Nb4ClSiC2 in P-6m2; ML-r²SCAN; bulk modulus 158 GPa